Estimated by a model fitted to DFT

| Crystal | Space group | System | Theory | Remark | Double donor level (2+/+) above E_v [eV] |
|---|---|---|---|---|---|
| BN | F-43m | Nb on B's site next to Sc on B's site | ML-HSE | shallow levels aren't counted | 2.71 |